Machine-learning estimates, not calculations

[surrogate r²SCAN+rVV10] F-43m GaAs(110) on Fm-3m Rb2O(110): work of separation = 0.5 J m⁻²
[surrogate r²SCAN+rVV10] gadolinium vanadate (110) [I4_1/amd]/potassium chloride (100) [Fm-3m] interface: work of separation = 0.3 J m⁻²
[surrogate r²SCAN+rVV10] R-3m TlErS2(0001) on F-43m AlAs(110): work of separation = 0.2 J m⁻²
[surrogate r²SCAN+rVV10] Th2N2Te (101) [I4/mmm]/silver indium sulfide (110) [I-42d] interface: work of separation = 0.9 J m⁻²
[surrogate r²SCAN+rVV10] carbon (0001) [P6_3/mmc]/boron nitride (0001) [P6_3/mmc] interface (remark: this method failed a lab check: work of separation): work of separation = 0.4 J m⁻²
[surrogate r²SCAN+rVV10] R-3m KLaTe2(0001) on Fm-3m AgBr(111): work of separation = 0.4 J m⁻²
[surrogate r²SCAN+rVV10] yttrium disilicide (001) [I4_1/amd]/SRO (010) [Pnma] interface: work of separation = 3 J m⁻²
[surrogate r²SCAN+rVV10] P42/mnm SnO2(100) on I4/mmm Ba2HfS4(001): work of separation = 1 J m⁻²
[surrogate r²SCAN+rVV10] SrMg2Sb2 (0001) [P-3m1]/indium antimonide (111)A [F-43m] interface: work of separation = 0.9 J m⁻²
[surrogate r²SCAN+rVV10] Pm-3m ErMg(100) on Amm2 BaTiO3(100) (remark: this method failed a lab check: work of separation): work of separation = 3.2 J m⁻²
[surrogate r²SCAN+rVV10] Ti5Se4 (100) [I4/m]/molybdenum ditelluride (001) [P2_1/m] interface: work of separation = 0.4 J m⁻²
[surrogate r²SCAN+rVV10] P63/mmc Be(0001) on I-42d AgGaSe2(101) (remark: this method failed a lab check: work of separation): work of separation = 1.1 J m⁻²
[surrogate r²SCAN+rVV10] R-3c AlF3(10-14) on P41212 SiO2(100): work of separation = 2.5 J m⁻²
[surrogate r²SCAN+rVV10] CuZn(110) on Si3N4(0001) (β-silicon nitride structure) (remark: this method failed its lab check): work of separation = 1.4 J m⁻²
[surrogate r²SCAN+rVV10] I41/amd Sn(101) on Fm-3m Cu(100): work of separation = 2.1 J m⁻²
[surrogate r²SCAN+rVV10] PdCoO2 (01-15) [R-3m]/ytterbium (100) [Fm-3m] interface: work of separation = 3.2 J m⁻²